Learned estimates of DFT results for materials that may not exist

When the (11-22) surface of BiVRuO6 in P312 is calculated with ML-r²SCAN, the adsorption energy of H by r2SCAN is -1.03 eV. We ran ML-r2SCAN+rVV10 with HSE06 band edges on monolayer α-In2Se3 (tetrahedral In down) on Ag(100) (remark: this method failed a lab check) and found that its electron barrier is 0.12 eV. When a MnSb (10-10)/Zn2SnO4 (100) [spinel (110)] stack is calculated with ML-r2SCAN+rVV10 with HSE06 band edges (remark: this method failed a lab check), the electron barrier is -0.01 eV. When N diffusion via vacancies in Nd2Ti3N4 in #164 (path: the easiest) is calculated with ML-r2SCAN on a learned potential's paths, the migration barrier is 2.57 eV.